Approximate values: calculated results with some random noise added.

Note on a vacancy–Si defect pair (V_Zr–Si_Zr) in monoclinic ZrO2 (remark: the host may rearrange around Si_Zr–v_Zr(0); the host may rearrange around v_Zr(0); v_Zr can rearrange into a lower defect): pair binding energy (neutral defects, isolated defects minus complex) with approximate hybrid DFT (HSE06) is 1.02 eV.
The short answer is that the approximate hybrid DFT (HSE06) migration energy (Em) parallel to [1 0 0] for Pt migration by the interstitial mechanism in HfZrO4 (Pc, ordered ferroelectric, charge +2) is about 2.04 eV.
Evaluating the conduction band offset ΔEc (positive if lower in the bottom layer) for a bilayer with BN on top of HfS2 with approximate r2SCAN+rVV10 with HSE06 band edges gives 3.71 eV.
The approximate DFT (r2SCAN) functional places the energy of the highest-lying transition state in which the impurity atom moves for vacancy-mediated Sr diffusion on the Hf sublattice in polar orthorhombic HfO2 (q = -6) at about 2.38 eV.
With exchange and correlation described by approximate hybrid DFT (HSE06), the impurity transfer energy from bulk GaSb to bulk InAs for H as an interstitial at the interface of InAs on GaSb(001) (1.33×10¹⁴ per cm²) is about -0.03 eV.
[approximate hybrid DFT (HSE06)] The interface segregation energy E_seg with respect to bulk Ge for Na as an interstitial at the interface of GaAs on Ge(001) (1.55×10¹⁴ per cm²) is about -0.07 eV.
Applied to a Cl–Al defect pair (Cl_O–Al_Zn) in zinc oxide (ZnO), approximate hybrid DFT (HSE06) gives the pair binding energy (neutral defects, isolated defects minus complex) as about -0.1 eV.
For the pair binding energy (neutral defects, isolated defects minus complex) of an O–Ti defect pair (O_i–Ti_Zr) in monoclinic ZrO2, approximate hybrid DFT (HSE06) yields about -0.32 eV.
Evaluating the ΦBn shift for a-Mo0.33Si0.67/Si interface model 2 with Sn_Si in plane 2 (site 1, 4 Si in the first shell) with approximate HSE06 (Ansatz, unrelaxed, k points: 2, spin orbit: False) gives -0.09 eV.
For an oxygen divacancy (V_O–V_O) in theta-Al2O3 (No. 12), we find the approximate DFT (r2SCAN) pair binding energy (V_O′ + V_O^× → (V_O–V_O)′, isolated defects minus complex) to be 0.31 eV.
Approximate DFT (r2SCAN) puts the segregation energy from bulk Al0.25Ga0.75N for the P-on-N substitutional defect at the interface of Al0.25Ga0.75N on (0001)-oriented GaN (0.71×10¹⁴/cm²) at about -0.34 eV.
For a B–Al defect pair (B_Si–Al_Si) in hafnon (HfSiO4) (remark: Al_Si–B_Si can rearrange into a lower defect), the (-1/0) thermodynamic transition level above the valence band edge at the approximate PBE0 level of theory is about 1.2 eV.
Next is C vacancy in C (Fd-3m), where approximate DFT (r2SCAN) puts the (0/+1) thermodynamic transition level above the valence band edge at about 1.1 eV.
For largely disordered Ni3Sr on amorphous Al2O3 with 2 O/nm² between them (remark: a learned potential made the glass; doubtful), the hole Schottky barrier at the approximate r2SCAN with HSE06 band edges level of theory is about 4.57 eV.
When Ca5Si3 on Si(111), with segregated Ga (remark: this method failed its lab check) is treated with approximate r2SCAN with HSE06 band edges, the hole Schottky barrier is 0.66 eV.
Going by approximate hybrid DFT (HSE06), the interface segregation energy E_seg with respect to bulk Ge for O in an interfacial interstitial site of the Si0.5Ge0.5/Ge(001) heterostructure (1.55×10¹⁴/cm²) (remark: the alloy is an ordered stand-in) should be -1.8 eV.
Going by approximate r2SCAN (VASP, relaxed), the ΦBn shift for Ga for Ge in plane 4 (site 3, with 2 Ge and 2 Si as neighbours) at a contact of amorphous Ti0.50(Si,Ge)0.50 on Si0.5Ge0.5, sample 1 should be 0.86 eV.
Method: approximate DFT (r2SCAN); property: interface segregation energy E_seg with respect to bulk Si; structure: In replacing Ge or Si at the interface between Ge and the Si(001) substrate (0.84×10¹⁴/cm²); value: about -0.35 eV.
